Output of a DFT surrogate for materials that may not exist (not calculations):

ML-r2SCAN+U predicts that orthorhombic Na₂CaVO(PO₄)₂ in Pnma has an electron effective mass m* of 14.3 mₑ.
ML-r2SCAN+rVV10 gives triclinic K₃In₂Te₄ in P1 an effective mass of a hole (m*_h) of 2.30 mₑ.
ML-r²SCAN gives Cr3Ge on InGaP2(110) an interfacial energy of 1.55 J m-2.
ML-r²SCAN predicts that orthorhombic BaTaAg₂In₃ in Pnma has an estimated VBM–CBM gap of 0.00 eV.
ML-r2SCAN+rVV10 predicts that rhombohedral CrW₂Se₂S₄ in R3m has an incompressibility of 54 GPa.
ML-r²SCAN gives the (20-1) surface of Sr2CaTaO6 in C2/m a work function Φ of 4.91 eV.
ML-r2SCAN+rVV10 with HSE06 band edges gives zinc-blende ZnTe(110) deposited on hexagonal BeO(112̄0), lattice match 2 a valence band offset (ZnTe relative to BeO) of 3.20 eV.
ML-r²SCAN predicts that rhombohedral Ra₃Ca₂Hg₅S₁₀ in R3m has an electron effective mass m* of 0.31 mₑ.